These calculated values have been blurred a little, so none is exact

approximate r2SCAN gives interstitial Sn atoms [+4] in polar orthorhombic HfO2 (remark: r2SCAN's barrier changed by +0.41 eV from the smaller supercell to the larger, so it may not be converged in the cell's size) an energy barrier for diffusion (excluding formation) (along [0 0 1]) of 2.77 eV.
approximate r2SCAN predicts that diffusing F interstitials [-1] in In2O3 (Ia-3) (bixbyite) has a migration barrier (in all three dimensions) of 1.91 eV.